Learned estimates of DFT results (not first-principles results):

ML-HSE06 predicts that SrZn₂HfVP₅ in Cc has a clamped-ion dielectric permittivity ε(∞) of 12.8.
ML-HSE06 predicts that Sr₃Co₂O₅Cl₂ in Imm2 has a clamped-ion dielectric permittivity ε(∞) of 4.62.
ML-r²SCAN predicts that Sr₄Ti₃Nb₂O₁₅ in R3̄m has an electronic dielectric permittivity ε_el (r2SCAN meta-GGA) of 5.59.
ML-HSE06 gives Cs₂GeF₆ in Fm3̄m a clamped-ion dielectric permittivity ε(∞) of 1.99.
ML-r²SCAN predicts that AlGaSe₃ in R3m has an electronic dielectric permittivity ε_el (r2SCAN meta-GGA) of 6.66.
ML-r2SCAN and r2SCAN+rVV10 predicts that La₂Zr₂O₅Te₂ in P1 has a clamped-ion dielectric permittivity ε(∞) of 6.34.
ML-r²SCAN predicts that Sm₂₁Zr₃GaB₃N₂₉ in Imm2 has a clamped-ion dielectric permittivity ε(∞) of 8.2.
ML-r²SCAN gives KLuP4O12 in P21 a clamped-ion dielectric permittivity ε(∞) of 2.51.
ML-r²SCAN gives MnNb₃AlI₃O₁₄ in P4̄2₁m a clamped-ion dielectric permittivity ε(∞) of 5.17.
ML-r2SCAN and PBEsol+U predicts that CdMnS2 in P3m1 has a clamped-ion dielectric permittivity ε(∞) of 5.91.
ML-r²SCAN gives HfSiSe₄ in Imm2 an electronic dielectric permittivity ε_el (r2SCAN meta-GGA) of 7.73.
ML-r²SCAN predicts that RbScAl₄Ni₂P₂S₁₅ in P2/m has an electronic dielectric permittivity ε_el (r2SCAN meta-GGA) of 5.11.